Calculated results with some random noise added

approximate HSE06 hybrid DFT run on monoclinic hafnium(IV) oxide (space group #14), Zr–Ti defect pair (Zr_{Hf}–Ti_{Hf}) finished: (0/-) acceptor level above the valence band = 3.37 eV